Task: estimate the ML-r2SCAN result for the (20-1) surface of Fe1 Ti8 V2 (C2/m).
Answer: adsorption energy of CO calculated with the r²SCAN functional -3.54 eV

Task: estimate the ML-RPBE result for the (110) surface of Li5 P3 Ti1 (C2/c).
Answer: adsorption energy of atomic oxygen at the GGA-RPBE level -0.29 eV